Machine-learning estimates, not calculations

crystal & symmetry & system & method & kinetic barrier to long-range diffusion [eV] \\
\hline
SiC & P63mc & 0 state of the Nb_Si-V_Si pair, 4H & surrogate r2SCAN & 5.12 \\